{"compound": "C₆H₇NO₃S", "space_group": "Pca2₁", "method": "ML-r²SCAN+rVV10", "CBM effective mass [m_e]": 4.8}
{"compound": "Bi₃InS₆", "space_group": "P2₁/m", "method": "ML-r²SCAN+rVV10", "CBM effective mass [m_e]": 0.45}
{"compound": "AgZn₂F₆", "space_group": "P4₂/mnm", "method": "ML-r2SCAN meta-GGA", "CBM effective mass [m_e]": 10.8}
{"compound": "SrCa₂SiAs₃", "space_group": "P3̄m1", "method": "ML-r2SCAN meta-GGA", "CBM effective mass [m_e]": 0.47}
{"compound": "Al₈In₇FeF₄₈", "space_group": "P3̄m1", "method": "ML-r²SCAN+rVV10", "CBM effective mass [m_e]": 28}
{"compound": "In₄I₃Cl", "space_group": "Pm3̄m", "method": "ML-r²SCAN+rVV10", "CBM effective mass [m_e]": 0.267}
{"compound": "Ba2BiCoO5", "space_group": "P1", "method": "ML-r²SCAN+U", "CBM effective mass [m_e]": 16.8}
{"compound": "RbAsP₉CO₂₂", "space_group": "P4̄m2", "method": "ML-r2SCAN meta-GGA", "CBM effective mass [m_e]": 17.3}
{"compound": "In₂AlP₃", "space_group": "Cc", "method": "ML-r2SCAN meta-GGA", "CBM effective mass [m_e]": 0.182}
{"compound": "ZnAs2O4", "space_group": "P42/mbc", "method": "ML-r2SCAN meta-GGA", "CBM effective mass [m_e]": 1.08}
{"compound": "In₇OsAs₈S₃₂", "space_group": "C2", "method": "ML-r2SCAN meta-GGA", "CBM effective mass [m_e]": 9.9}
{"compound": "CsLiSiS₃", "space_group": "C2/m", "method": "ML-r²SCAN+rVV10", "CBM effective mass [m_e]": 0.96}
{"compound": "Na₃V₄OsF₁₂", "space_group": "C2/c", "method": "ML-r²SCAN+U+rVV10", "CBM effective mass [m_e]": 10.8}
{"compound": "LiMgSbO₄", "space_group": "Imma", "method": "ML-r2SCAN meta-GGA", "CBM effective mass [m_e]": 0.45}
{"compound": "K₃LiCaBAs₃", "space_group": "P1̄", "method": "ML-r2SCAN meta-GGA", "CBM effective mass [m_e]": 1.13}
{"compound": "Sr₄NiO₅", "space_group": "P3̄m1", "method": "ML-r²SCAN+U", "CBM effective mass [m_e]": 6.2}
{"compound": "KTl₅In₆Se₁₂", "space_group": "P4/nbm", "method": "ML-r²SCAN+rVV10", "CBM effective mass [m_e]": 0.36}
{"compound": "AgRa4O4Cl", "space_group": "P4/n", "method": "ML-r²SCAN+rVV10", "CBM effective mass [m_e]": 0.62}
{"compound": "NaLi2HfAlO5", "space_group": "P-3m1", "method": "ML-r2SCAN meta-GGA", "CBM effective mass [m_e]": 0.79}
{"compound": "Cs₄In₂S₅", "space_group": "P1̄", "method": "ML-r²SCAN+rVV10", "CBM effective mass [m_e]": 0.39}
{"compound": "C₃H₁₅Cl₃MnNO₃P", "space_group": "P2₁", "method": "ML-r²SCAN+rVV10", "CBM effective mass [m_e]": 3.5}
{"compound": "Na₂UZrN₄", "space_group": "P2/m", "method": "ML-r2SCAN meta-GGA", "CBM effective mass [m_e]": 2.8}
{"compound": "SrCa₂Pb₂O₇", "space_group": "I4/mmm", "method": "ML-r²SCAN, without spin-orbit coupling, over all directions", "CBM effective mass [m_e]": 0.33}
{"compound": "caesium calcium hydride", "space_group": "P2₁/c", "method": "ML-r2SCAN meta-GGA", "CBM effective mass [m_e]": 0.74}